| compound | space group | theory | ΔHf (incl. SOC) [eV/atom] |
|---|---|---|---|
| CeGe2H24N6F18 | P-1, #2 | ML-r²SCAN+rVV10 | -1.60 |
| ordered Ta0.5Nb0.5SbTe2 | Amm2, #38 | ML-r²SCAN+rVV10 | -0.33 |
| YbPu(BO3)2 | R-3 | ML-r²SCAN | -3.17 |
| NiTiF6 | P-31c, #163 | ML-r²SCAN+U | -3.14 |
| Mg5Ir4Zn4 | I4/m, #87 | ML-r²SCAN | -0.31 |
| Nd2TaCo4Si4B4 | P-62m | ML-r²SCAN | -0.51 |
| Pt2Zn | I4/mmm | ML-r²SCAN | -0.41 |
| Tl3TeCl6 | P21/c, #14 | ML-r²SCAN+U+rVV10 | -0.92 |
| K2Pu2O7 | P21/c, #14 | ML-r²SCAN | -2.67 |
| PdPt3S8 | R-3m, #166 | ML-r²SCAN+rVV10 | -0.40 |
| K2Tl3I5 | C2/m, #12 | ML-r²SCAN | -1.01 |
| Fe2Au8Pd | C2/m, #12 | ML-r²SCAN | 0.01 |